{"formula": "K6Ti2OS6", "sg": "P2_1/c", "case": "(001) face", "xc": "ML-r2SCAN+rVV10", "surface energy σ [J/m^2]": 0.32}
{"formula": "WYO", "sg": "P2_1/c", "case": "(001) face", "xc": "ML-r²SCAN", "surface energy σ [J/m^2]": 1.40}
{"formula": "InGe", "sg": "I41/amd", "case": "(001) surface", "xc": "ML-r²SCAN", "surface energy σ [J/m^2]": 0.45}
{"formula": "AlHfN2", "sg": "P4/mmm", "case": "(110) face", "xc": "ML-r²SCAN", "surface energy σ [J/m^2]": 1.18}
{"formula": "Mg2HgS3", "sg": "Cmc2_1", "case": "(110) face", "xc": "ML-r2SCAN+rVV10", "surface energy σ [J/m^2]": 0.57}
{"formula": "RbLa4InSe4", "sg": "C2/m", "case": "(10-2) face", "xc": "ML-r2SCAN+rVV10", "surface energy σ [J/m^2]": 0.59}
{"formula": "Tl2ZnSnTe4", "sg": "I-42m", "case": "(101) face", "xc": "ML-r²SCAN", "surface energy σ [J/m^2]": 0.22}
{"formula": "Y9Sn4Se10", "sg": "Cm", "case": "(22-1) surface", "xc": "ML-rev-vdW-DF2", "surface energy σ [J/m^2]": 0.67}